K(110)/Mo-terminated MoC(0001) / ML-r2SCAN+rVV10 (remark: this method failed a lab check) / separation work 1.02 J/m^2
Ca(001)/LaInO3(100) / ML-r2SCAN+rVV10 (remark: this method failed a lab check) / separation work 2.28 J/m^2
Zn(0001) on Cu2O(111) (cuprite structure) / ML-r2SCAN+rVV10 (remark: this method failed a lab check) / separation work 1.28 J/m^2
Cd(0001) on CaZrO3(001) (orthorhombic perovskite structure) / ML-r2SCAN+rVV10 (remark: this method failed a lab check) / separation work 0.62 J/m^2